Estimates from a network trained on simulations for known or invented materials:

According to ML-r2SCAN+rVV10, K2PtTeSe in Imm2 (temperature: 300) has a direction-averaged phonon thermal conductivity of the isotopically pure crystal at 300 K from the Boltzmann transport equation with r2SCAN of 2.19 W/(m K). At the ML-DFT (r2SCAN) level, Li3AlO3 in Pnma (at 300 K) shows a lattice thermal conductivity without isotope scattering of 8.4 W/(m K). According to ML-r2SCAN+rVV10, CaMgCdHgSe4 in P-1 has a direction-averaged phonon thermal conductivity of the isotopically pure crystal at 300 K from the Boltzmann transport equation with r2SCAN of 0.68 W/(m K). According to ML-DFT (r2SCAN), YIr2P2 in P3_121 (temperature: 300) has a direction-averaged phonon thermal conductivity of the isotopically pure crystal at 300 K from the Boltzmann transport equation with r2SCAN of 4.6 W/(m K). At the ML-DFT (r2SCAN) level, C13H8CuN4O6 in P-1 (at 300 K) shows a lattice thermal conductivity without isotope scattering of 1.87 W/(m K). At the ML-r2SCAN+rVV10 level, LaCu3Se3 in P-31m (T = 300 K) shows a lattice thermal conductivity without isotope scattering of 1.18 W/(m K). According to ML-DFT (r2SCAN), Ca2RhSbO6 in R-3m has a direction-averaged phonon thermal conductivity of the isotopically pure crystal at 300 K from the Boltzmann transport equation with r2SCAN of 5.6 W/(m K). According to ML-DFT (r2SCAN), BaLa2Nb2WO12 in C2/c has a direction-averaged phonon thermal conductivity of the isotopically pure crystal at 300 K from the Boltzmann transport equation with r2SCAN of 1.67 W/(m K).